ML-r2SCAN+rVV10 gives amorphous Co72Al28 oxide (remark: a learned potential made the glass) a formation energy of -2.1 eV/atom. ML-r2SCAN+rVV10 predicts that melt-quenched amorphous Al0.54Y0.46O0.396N0.736 (remark: a learned potential made the glass) has a formation energy of -2.2 eV/atom. ML-r2SCAN meta-GGA gives a-Ni59Al38B3 (remark: a learned potential made the glass) a formation energy of -0.4 eV/atom. ML-r2SCAN+rVV10 predicts that melt-quenched amorphous 72.7HfO2·20.3SiO2·7Nb2O5 (remark: a learned potential made the glass) has a formation energy of -3.4 eV/atom. ML-r2SCAN meta-GGA gives amorphous Ni41B50W9 (remark: a learned potential made the glass) a formation energy of -0.1 eV/atom. ML-r2SCAN+rVV10 predicts that amorphous Si56B44 at 2.189 g/cm³ (remark: a learned potential made the glass) has a formation energy of 0.3 eV/atom. ML-r2SCAN meta-GGA predicts that a-Zr79Ta21 (remark: a learned potential made the glass) has a formation energy of 0.2 eV/atom. ML-r2SCAN+rVV10 predicts that amorphous Ta50In14Se19Ga17 (remark: a learned potential made the glass) has a formation energy of -0.1 eV/atom. ML-r2SCAN meta-GGA predicts that a-Ni72Nb28 (remark: a learned potential made the glass) has a formation energy of -0.1 eV/atom. ML-r2SCAN+rVV10 predicts that melt-quenched amorphous 76HfO2·15ZrO2·9TiO2 (remark: a learned potential made the glass) has a formation energy of -3.7 eV/atom. ML-r2SCAN+rVV10 predicts that amorphous Mg64Sr19N17 oxide (remark: a learned potential made the glass) has a formation energy of -2.8 eV/atom. ML-r2SCAN+rVV10 gives amorphous In52W29Si19 oxide (remark: a learned potential made the glass) a formation energy of -2.2 eV/atom. ML-r2SCAN meta-GGA predicts that a-Ta45Fe28B27 (remark: a learned potential made the glass) has a formation energy of -0.1 eV/atom. ML-r2SCAN+rVV10 gives melt-quenched amorphous Co22C24N44H10 (2.199 g/cc) (remark: a learned potential made the glass) a formation energy of -0.1 eV/atom. ML-r2SCAN meta-GGA predicts that a-Zr48Pt35Ti12B5 (remark: a learned potential made the glass) has a formation energy of -0.7 eV/atom. ML-r2SCAN meta-GGA predicts that a-Ta81Co5B14 (remark: a learned potential made the glass) has a formation energy of 0.0 eV/atom.